Surrogate-model predictions

* I4/mcm Ta2B(211) on Pm-3m SrMg(100): ML-estimated r2SCAN+rVV10 work of separation per unit area 2.46 J/m^2
* cubic YH2(110) on cubic InAs(110): ML-estimated r2SCAN+rVV10 (remark: this method failed a lab check: work of separation) work of separation per unit area 1.24 J/m^2
* orthorhombic TiSi(210) on hexagonal ZnO(10-10): ML-estimated r2SCAN+rVV10 (remark: this method failed a lab check: work of separation) work of separation per unit area 1.91 J/m^2
* β-Ta2N(0001) on B2 PrHg(111): ML-estimated r2SCAN+rVV10 work of separation per unit area 3.01 J/m^2
* P63/mmc Cr2AlC(10-10) on Fd-3m LiGa(100): ML-estimated r2SCAN+rVV10 work of separation per unit area 2.05 J/m^2
* monoclinic SrAl4O7(100) on cubic CrN(100): ML-estimated r2SCAN+rVV10 work of separation per unit area 1.5 J/m^2
* Im-3m K(111) on P-3m1 Co2AlSi2(0001): ML-estimated r2SCAN+rVV10 work of separation per unit area 1.28 J/m^2
* NaCl-type PaN(100) on cubic ScSe(100): ML-estimated r2SCAN+rVV10 work of separation per unit area 1.2 J/m^2
* cubic PtAl(100) on orthorhombic BaCl2(100): ML-estimated r2SCAN+rVV10 (remark: this method failed a lab check: work of separation) work of separation per unit area 0.63 J/m^2
* cubic SrO(100) on triclinic Mg2V2O7(001): ML-estimated r2SCAN+rVV10 work of separation per unit area 0.85 J/m^2
* face-centered cubic Pt(100) on hexagonal WN(10-10): ML-estimated r2SCAN+rVV10 work of separation per unit area 2.71 J/m^2
* cubic Mo3Si(110) on monoclinic MgWO4(010): ML-estimated r2SCAN+rVV10 (remark: this method failed a lab check: work of separation) work of separation per unit area 1.43 J/m^2